Surrogate-model predictions

[surrogate HSE06] bulk 2H-MoS2, Hf_Mo-Y_Mo complex: pair binding energy at total charge -1 = 0.33 eV
[ML-HSE06] 4H-SiC, nearest-neighbor pair of a Cu atom at an interstitial site and S on the C site: binding energy for S_C(+1) + Cu_i(-1) → S_C–Cu_i(0) = 1.17 eV
[ML-HSE06] monoclinic Ga2O3, complex formed by a Be interstitial and a vanadium interstitial: binding energy (positive if they attract) (Fermi level at the conduction band's bottom) = 0.7 eV
[surrogate HSE06] zinc-blende GaAs, Ga on the As sublattice in the first coordination shell of the Ca_Ga substitutional defect: binding energy of the pair in charge state 0 = 0.72 eV
[estimated hybrid DFT (HSE06)] sapphire (Al2O3), interstitial vanadium atom paired with W incorporated on the Al sublattice (remark: shallow levels aren't counted): ε(5+/4+) − Ev = 1.67 eV
[ML-HSE06] wurtzite ZnO, N interstitial directly beside the O vacancy (remark: shallow levels aren't counted): transition level above valence band (+1/-1) = 2.36 eV
[estimated HSE06] MgO (Fm-3m), rhenium atom occupying a magnesium site next to a magnesium atom at an interstitial site: Fermi-level-dependent binding energy at mid-gap = -0.89 eV
[surrogate HSE06] α-quartz SiO2, Sb-on-Si substitution with one Al atom in place of a host Si atom as its nearest neighbour (remark: shallow levels aren't counted): location of ε(+1/0) above the valence band edge = 0.49 eV